Surrogate-model predictions

I4/mcm Co2B(101)/P6_3/mmc ScTe(10-10) interface / ML-estimated r²SCAN+rVV10 / work of separation 1.73 J/m²